A fitted model's guesses

| Crystal | Method | Remark | Work of interfacial separation [J/m²] |
|---|---|---|---|
| Fm-3m Pt(100) on R-3m RbDyO2(10-11) | ML-r2SCAN+rVV10 | this method failed a lab check | 1.11 |